# Predictions of a model fitted to DFT for real and hypothetical materials (not simulated directly)

Calculations on CsC4O3Cl2H4Br in P-1 with ML-r²SCAN shifted to the HSE06 gap yield a ν_d of 35.3.

With ML-r²SCAN shifted to the HSE06 gap, we obtain for Li2 N23 P7 Ti8 in #2 an estimated offset of the absorption onset above the band gap of 0.147 eV.

Calculations on Ag1 Ca8 in #139 with ML-r2SCAN yield a plasmonic figure of merit −ε′/ε″ at 633 nm of 2.12.

With ML-r2SCAN, we obtain for Ba4Al14CuNi in C2/c an interband part of Im ε(ω) at a photon energy of 3 eV of 15.6.

Calculations on Al3 Bi2 Sn1 in #166 with ML-r2SCAN yield an interband part of Im ε(ω) at a photon energy of 5 eV of 4.86.

Calculations on Al2 Cu3 Mg1 O6 in #12 with ML-r2SCAN yield a cohesive energy of 5.29 eV per atom.

Calculations on Be1 Na2 S2 Se2 Zr1 in #42 with ML-HSE06 yield an electronic part of the polarisability (α_el) of 24.8 Å³ per formula unit.

With ML-r2SCAN, we obtain for Ba1 Pd6 Si4 in #187 an intensity reflection coefficient at 650 nm of 52.2 %.